According to ML-DFT (r2SCAN), BaCaGe2 (Amm2) has a ΔEf of -0.68 eV per atom.